Properties predicted by machine learning for possibly hypothetical materials:

At the ML-r²SCAN+rVV10 shifted to the HSE06 gap level, rubidium lead chloride (Rb$_2$Pb$_3$Cl$_8$) in #12 shows an index of refraction n for 589 nm light of 1.8.
At the ML-r²SCAN+rVV10 shifted to the HSE06 gap level, N$_{22}$H$_{38}$O$_6$ in #1 shows an index of refraction n for 589 nm light of 1.6.
At the ML-r²SCAN+rVV10 shifted to the HSE06 gap level, PbSBr in #12 shows an index of refraction n for 589 nm light of 2.8.
At the ML-r²SCAN+rVV10 shifted to the HSE06 gap level, Sc2Sn3Se6 in R-3m shows an index of refraction n for 589 nm light of 4.7.
At the ML-r²SCAN+rVV10 shifted to the HSE06 gap level, sodium silver bromide (Na$_3$AgBr$_4$) in #31 shows an index of refraction n for 589 nm light of 1.7.
At the ML-r²SCAN shifted to the HSE06 gap level, calcium gallium copper oxide (CaGa$_{12}$Cu$_2$O$_{21}$) in #25 shows an index of refraction n for 589 nm light of 1.9.
At the ML-r²SCAN+rVV10 shifted to the HSE06 gap level, Sc2OS2 in Ibam shows an index of refraction n for 589 nm light of 2.9.
According to ML-r²SCAN shifted to the HSE06 gap, wadeite-type K$_2$Si$_4$O$_9$ has an index of refraction n for 589 nm light of 1.6.
According to ML-r²SCAN shifted to the HSE06 gap, B$_2$S$_3$ in #5 has an index of refraction n for 589 nm light of 2.5.
At the ML-r²SCAN+rVV10 shifted to the HSE06 gap level, C$_6$H$_8$Zn$_2$F$_6$N$_4$ in #15 shows an index of refraction n for 589 nm light of 1.6.
At the ML-r²SCAN+U shifted to the HSE06 gap level, RhFe$_5$Ti$_2$MgO$_{13}$ in #91 shows an index of refraction n for 589 nm light of 2.5.
According to ML-r²SCAN shifted to the HSE06 gap, calcium zirconium manganese oxide (Ca$_5$ZrMn$_2$O$_{11}$) in #5 has an index of refraction n for 589 nm light of 2.2.
At the ML-r²SCAN+rVV10 shifted to the HSE06 gap level, CH6N6O in P21/c shows an index of refraction n for 589 nm light of 1.7.
At the ML-r²SCAN shifted to the HSE06 gap level, cesium rubidium bismuth fluoride (Cs$_2$RbBiF$_6$) in #225 shows an index of refraction n for 589 nm light of 1.6.
According to ML-r²SCAN shifted to the HSE06 gap + spin-orbit coupling, RbIF$_6$ in #148 has an index of refraction n for 589 nm light of 1.7.
According to ML-r²SCAN shifted to the HSE06 gap, RuRbOF$_5$ in #1 has an index of refraction n for 589 nm light of 1.8.